Surrogate-model predictions for possibly hypothetical materials (not calculations):

[ML-r²SCAN] ScMgPd2Al4 in Amm2: bulk modulus K = 104 GPa
[ML-r²SCAN] Na2SO4 (010) in Fddd: energy of adsorption of NO (r²SCAN meta-GGA) = 2.34 eV
[ML-r²SCAN] NdTmTa2O7F2 in Pmn21: bulk modulus K = 160 GPa
[ML-r²SCAN] Sc3Pd12Ga in P4/mmm: Drude plasma energy ħΩ_p = 3.72 eV
[ML-r²SCAN] NaNb3N4 in P-3m1: estimated bandgap energy = 0.00 eV
[ML-r2SCAN and HSE06] Ce3MnGaS7 in P63: optical dielectric constant = 6.08
[ML-r²SCAN] CaYZn3Sb in P4mm: Drude plasma energy ħΩ_p = 3.49 eV
[ML-r2SCAN+rVV10] Os(0001) bonded to TiO2-terminated SrTiO3(001) (remark: this method failed a lab check): reversible work per unit area to separate the interface into two free surfaces = 1.76 J/m2
[ML-HSE06 + spin-orbit coupling] interface of GaSb with In0.125Al0.75Ga0.125As0.4375Sb0.5625 (substrate: In0.962Ga0.038P(001)) (remark: this method failed a lab check): CBO (In0.125Al0.75Ga0.125As0.4375Sb0.5625 − GaSb) = 0.04 eV
[ML-r2SCAN, from the Fermi surface] SrMg5Si in I-4m2: mean plasma energy ħω_p = 3.62 eV
[ML-r²SCAN] FeBe2Al4 in Cmmm: estimated bandgap energy = 0.00 eV
[ML-r²SCAN] BaYAuS3 in P1: effective mass of holes = 0.86 m0